Cs3CoO3 in P63/m | ML-r²SCAN+U shifted to the HSE06 gap | ideal PCE at 0.5 μm absorber thickness (direct transitions only): 1 %
MgSc2F8 in C2/m | ML-r²SCAN shifted to the HSE06 gap | ideal PCE at 0.5 μm absorber thickness (direct transitions only): 0 %
YH3 in Pnnm | ML-r²SCAN shifted to the HSE06 gap | ideal PCE at 0.5 μm absorber thickness (direct transitions only): 5 %
ZnH2S2O8 in P21/c | ML-r²SCAN shifted to the HSE06 gap | ideal PCE at 0.5 μm absorber thickness (direct transitions only): 0 %
MgTa2(P2O7)3 in P21/c | ML-r²SCAN shifted to the HSE06 gap | ideal PCE at 0.5 μm absorber thickness (direct transitions only): 0 %
Sr2SnF6 in P-31m | ML-r²SCAN+rVV10 shifted to the HSE06 gap | ideal PCE at 0.5 μm absorber thickness (direct transitions only): 0 %
RbLi6OsO6 in R-3m | ML-r²SCAN shifted to the HSE06 gap | ideal PCE at 0.5 μm absorber thickness (direct transitions only): 2 %
AuAs2H4F16 in P-1 | ML-r²SCAN+rVV10 shifted to the HSE06 gap | ideal PCE at 0.5 μm absorber thickness (direct transitions only): 0 %